Calculated results with some random noise added

Formula	Space group	System	Method	Remark	Result
α-quartz SiO2	-	nearest-neighbor pair of Hf at a Si site and B replacing a Si atom	approximate HSE06	-	binding energy with pair and constituents neutral 0.21 eV
beta-Ga2O3	C2/m	Zn on Ga's site next to interstitial H	approximate HSE06	-	binding energy (positive if they attract) (between neutral defects) 4.1 eV
rhombohedral perovskite LaAlO3	-	Ca on La's site next to Ca on La's site	approximate HSE06	-	reaction energy gain for Ca_La(0) + Ca_La(0) → Ca_La–Ca_La(0) 0.29 eV
HfZrO4	Pc	nearest-neighbour pair of an interstitial H atom and Sc on the Hf sublattice, an ordered alloy	approximate HSE06	-	binding energy for Sc_Hf(-1) + H_i(+1) → Sc_Hf–H_i(0) 0.11 eV
diamond	-	C interstitial paired with interstitial H	approximate HSE06	-	binding energy (positive if they attract) (between neutral defects) 3.95 eV
3C-SiC	-	nearest-neighbor pair of P on the Si site and a B atom occupying a C site	approximate HSE06	-	fixed-charge binding energy (q = 0) 1.61 eV
Si2N2O	Cmc21	C_N-H_i complex	approximate HSE06	-	binding energy, neutral complex from neutral partners 4.09 eV
wurtzite ZnO	P63mc	Cl on O's site next to Li on Zn's site	approximate HSE06	a level of Li_Zn(0) may be missing; Li_Zn probably holds its hole too weakly here	binding energy (positive if they attract) (between neutral defects) 2.89 eV